Surrogate-model predictions

Calculations on S on C's site next to interstitial Co in C (Fd-3m) with estimated HSE06 (remark: shallow levels aren't counted) yield an E(+3/+2) - E_VBM of 0.64 eV. With surrogate HSE06, we obtain for a nearest-neighbor La_Ge–V_O pair in α-quartz GeO2 (#152) an association energy for Fermi level at the host's own trapped hole's level (isolated defects minus complex) of 0.49 eV. With ML-predicted HSE06, we obtain for a nearest-neighbor Te_As–C_i pair in zinc-blende GaAs (remark: shallow levels aren't counted) an E_CBM - E(+1/0) of 0.62 eV. With ML-HSE06, we obtain for a nearest-neighbor C_i–Mn_i pair in θ-Al2O3 (#12) an association energy for C_i[-1] + Mn_i[0] → (C_i–Mn_i)[-1] (isolated defects minus complex) of 1.83 eV. With ML-HSE06, we obtain for a nearest-neighbor N_O–K_i pair in cubic Y2O3 (#206) (remark: shallow levels aren't counted) an E(+1/0) - E_VBM of 2.05 eV. Calculations on a nearest-neighbor In_Hf–Nb_Hf pair in monoclinic HfO2 with surrogate HSE06 yield an association energy for EF at midgap (isolated defects minus complex) of 0.34 eV. With estimated r2SCAN, we obtain for K migration by the interstitial mechanism in SnO (P4/nmm) (tetragonal, charge +1) a migration barrier of 0.49 eV. With estimated HSE06, we obtain for a nearest-neighbor B_Ga–N_P pair in zinc-blende GaP an association energy for B_Ga[0] + N_P[0] + 2 e⁻ → (B_Ga–N_P)[-2] (isolated defects minus complex) of -0.13 eV. With estimated HSE06, we obtain for a nearest-neighbor Mo_Ti–Zn_Ti pair in anatase (TiO2) an association energy for Mo_Ti[+2] + Zn_Ti[+1] → (Mo_Ti–Zn_Ti)[+3] (isolated defects minus complex) of 0.06 eV. With ML-HSE06, we obtain for interstitial K next to interstitial vanadium (V, which isn't a vacancy) in diamond cubic Si (Fd-3m) (remark: shallow levels aren't counted) an E(+2/+1) - E_VBM of 0.6 eV. Calculations on C on S's site next to Ca on Mo's site in 2H-MoS2 (P63/mmc) with surrogate HSE06 yield an association energy for EF at the VBM (isolated defects minus complex) of 1.58 eV. With ML-predicted HSE06, we obtain for a nearest-neighbor Ti_In–Cl_i pair in zinc-blende InP (#216) an association energy for Ti_In[+1] + Cl_i[+1] → (Ti_In–Cl_i)[+2] (isolated defects minus complex) of 0.14 eV. Calculations on Fe on Ce's site next to interstitial Co in ceria (CeO2) with surrogate HSE06 yield an association energy for Fe_Ce[-3] + Co_i[0] → (Fe_Ce–Co_i)[-3] (isolated defects minus complex) of 1.44 eV. With estimated HSE06, we obtain for a nearest-neighbor K_i–O_i pair in 4H-SiC an association energy for K_i[+1] + O_i[0] → (K_i–O_i)[+1] (isolated defects minus complex) of 0.73 eV. Calculations on interstitial vanadium diffusion in zinc-blende AlAs (#216) (q=-1) with ML-r2SCAN yield a migration barrier of 1.44 eV. With ML-estimated HSE06, we obtain for Mo on Ga's site next to S on O's site in β-Ga2O3 (C2/m) an association energy for EF at midgap (isolated defects minus complex) of -0.03 eV. Calculations on Al on Cu's site next to interstitial Li in Cu2O (Pn-3m) with ML-HSE06 yield an association energy for Al_Cu[0] + Li_i[+1] → (Al_Cu–Li_i)[+1] (isolated defects minus complex) of 0.06 eV. Calculations on Ga on O's site next to interstitial Cl in cubic Sc2O3 (Ia-3) with ML-predicted HSE06 yield an association energy for Ga_O[-2] + Cl_i[-1] → (Ga_O–Cl_i)[-3] (isolated defects minus complex) of 0.41 eV. With estimated r2SCAN, we obtain for W migration by the interstitial mechanism in In2O3 (Ia-3) (bixbyite, charge +6) a migration barrier of 1.79 eV. Calculations on interstitial Si (Si_i) diffusion in wurtzite AlN (#186) (q=+2) with ML-predicted r2SCAN yield a migration barrier of 1.34 eV. With ML-HSE06, we obtain for a nearest-neighbor Zr_Si–Be_i pair in hafnon (HfSiO4) an association energy for Zr_Si[-2] + Be_i[0] → (Zr_Si–Be_i)[-2] (isolated defects minus complex) of 1.36 eV. With ML-estimated r2SCAN, we obtain for Pt migration by the interstitial mechanism in WSe2 (P63/mmc) (bulk 2H, charge +2) a migration barrier of 1.32 eV. With ML-estimated HSE06, we obtain for a nearest-neighbor C_Ga–F_N pair in wurtzite GaN (#186) (remark: shallow levels aren't counted) an E(+3/+1) - E_VBM of 1.98 eV. Calculations on Al on Zn's site next to Y on In's site in InGaZnO4 (P2/m) (an ordered alloy) with surrogate HSE06 yield an association energy for EF at the VBM (isolated defects minus complex) of 0.02 eV. Calculations on a nearest-neighbor Se_O–V_Al pair in rhombohedral AlLaO3 with ML-HSE06 yield an association energy for Se_O[+2] + V_Al[-1] → (Se_O–V_Al)[+1] (isolated defects minus complex) of 4.86 eV. With ML-predicted r2SCAN, we obtain for interstitial Pt (Pt_i) diffusion in tetragonal ZrO2 (#137) (q=+1) a migration barrier of 1.74 eV. With estimated r2SCAN, we obtain for interstitial As (As_i) diffusion in tetragonal TiSrO3 (#140) (q=+3) a migration barrier of 1.08 eV. With estimated HSE06, we obtain for a nearest-neighbor C_N–Na_i pair in cubic BN an association energy for C_N[0] + Na_i[+1] → (C_N–Na_i)[+1] (isolated defects minus complex) of 0.44 eV. With ML-predicted HSE06, we obtain for a nearest-neighbor Ca_W–Ga_S pair in 2H-WS2 (#194) (remark: shallow levels aren't counted) an E_CBM - E(0/-1) of 0.99 eV. Calculations on a nearest-neighbor Sr_Ga–Y_Ga pair in zinc-blende GaSb (#216) with ML-predicted HSE06 yield an association energy for EF at the VBM (isolated defects minus complex) of -0.02 eV. Calculations on As migration by the vacancy mechanism in NiSi2 (Fm-3m) (fluorite-type, on Ni's site, paired with a vacancy of Ni) with estimated r2SCAN yield a migration barrier of 3.16 eV. Calculations on a nearest-neighbor As_Si–C_N pair in β-Si3N4 with ML-predicted HSE06 yield an association energy for neutral pair from neutral constituents (isolated defects minus complex) of 3.68 eV.